Surrogate-model predictions

crystal; functional; remark; W_sep [J/m²]
I-4 Ni3P(100) on I-42m Cu2CdSnTe4(001); ML-predicted r²SCAN+rVV10; this method failed a lab check: work of separation; 1.64
hexagonal BN(0001)/CaMg2N2(0001) interface; ML-predicted r²SCAN+rVV10; -; 0.37
TaAs(001)/TiSi2(001) (Cmcm) interface; ML-predicted r²SCAN+rVV10; -; 3.82
Cmcm Fe3Al2Si4(001) on R-3m NaYS2(0001); ML-predicted r²SCAN+rVV10; this method failed a lab check: work of separation; 0.4